ML-r2SCAN gives orthorhombic As9Ca4Fe10Ge6Pt6 (space group #38) a spin polarisation of current of 24 %. ML-r2SCAN predicts that orthorhombic Ge2NiZr (space group #60) has a spin polarisation of current of 8 %. ML-r2SCAN gives cubic Ru2Zn (space group #227) a spin polarisation of current of 2 %. ML-r2SCAN predicts that monoclinic CoCu2La6 (space group #14) has a spin polarisation of current of 2 %. ML-r2SCAN predicts that orthorhombic Cu2Mn7Te2 (space group #44) has a spin polarisation of current of 14 %. ML-r2SCAN predicts that orthorhombic Al12BiCu5 (space group #71) has a spin polarisation of current of 13 %. ML-r2SCAN gives tetragonal Al2B2Co5Ga (space group #127) a spin polarisation of current of 12 %. ML-r2SCAN predicts that tetragonal Au2CoMn (space group #119) has a spin polarisation of current of 64 %. ML-r2SCAN predicts that tetragonal Ag3Au2Ir5Nb10 (space group #123) has a spin polarisation of current of 6 %. ML-r2SCAN+U predicts that monoclinic CrO4Rh (space group #14) has a spin polarisation of current of 98 %. ML-r2SCAN predicts that tetragonal CoGaMnTi (space group #99) has a spin polarisation of current of 31 %. ML-r2SCAN predicts that monoclinic Bi6FeRu (space group #12) has a spin polarisation of current of 11 %. ML-r2SCAN gives Y3Mg3PdCuAu (space group P-6) a spin polarisation of current of 6 %. ML-r2SCAN gives orthorhombic CuIrNi2 (space group #65) a spin polarisation of current of 13 %. ML-r2SCAN gives cubic BeMo2 (space group #227) a spin polarisation of current of -2 %. ML-r2SCAN predicts that TaAl4Co5Pd8 (space group I4/mcm) has a spin polarisation of current of 45 %. ML-r2SCAN predicts that orthorhombic InLaNi2 (space group #51) has a spin polarisation of current of 3 %. ML-r2SCAN predicts that rhombohedral IrLaNi5Si2Zn (space group #166) has a spin polarisation of current of 16 %. ML-r2SCAN gives tetragonal Al6Fe2Rh3Sc5 (space group #140) a spin polarisation of current of 14 %. ML-r2SCAN predicts that orthorhombic Fe3Pd5 (space group #65) has a spin polarisation of current of 62 %. ML-r2SCAN+U predicts that trigonal AgKLaNi2O7 (space group #156) has a spin polarisation of current of 99 %. ML-r2SCAN+U gives BaMgCd4IrWO16 (space group P3m1) a spin polarisation of current of 58 %. ML-r2SCAN gives tetragonal Co3CuTi2 (space group #123) a spin polarisation of current of 24 %. ML-r2SCAN predicts that hexagonal Cu2IrNi6 (space group #187) has a spin polarisation of current of 41 %.